The following values are all machine-learning estimates of the named functional's results, rather than calculations or measurements. Some random noise has been added.

Turning to one W atom in an interstitial position with one Ag atom in an interstitial position as its nearest neighbour in Ge, the ML-predicted HSE06 binding energy (drop in energy from two distant neutral defects to one neutral pair) amounts to 0.44 eV.
For the interfacial segregation energy for an interstitial vanadium atom at the buried interface of RhSi (FeSi type)-covered Si(001) (remark: an idealized interface), the ML-predicted r2SCAN value is -2.4 eV.
ML-predicted HSE06 interstitial trapping energy (energy before capture minus energy after, neutral charge states throughout) for Ge containing the vanadium interstitial attached to a vacant site bordered by four As in substitutional positions: 2.70 eV.
If ML-predicted HSE06 is used for the complex formed when one Mo atom in an interstitial position joins the Mg4V complex in Si (remark: all defects neutral), the resulting interstitial-to-cluster binding energy is 2.6 eV.
Based on ML-predicted r2SCAN, the best-site segregation energy (interface minus semiconductor interior) for Mo at an interstitial site at the interface between Pt5Ga3 (relaxed from COD 1523253) and Ge(001) (remark: an idealized interface) is estimated at about -2.1 eV.
The total binding energy (neutral cluster relative to all its separate neutral parts, positive if bound) obtained with ML-predicted HSE06 for the GaIn3V cluster in germanium is about 3.7 eV.
Next is B on a host lattice site at the interface of Si(001) with an overlayer of amorphous Sn0.6Zn0.4O1.6 (remark: an idealized interface; a learned potential made the glass), where ML-predicted r2SCAN puts the segregation energy (minimum dopant energy over interface sites minus its energy within the semiconductor) at -0.42 eV.
This section concerns monoclinic HfO2 with the As-on-O substitution sitting right next to a single Sc interstitial (remark: all defects neutral), whose binding energy in ML-predicted HSE06 is about 3.54 eV.
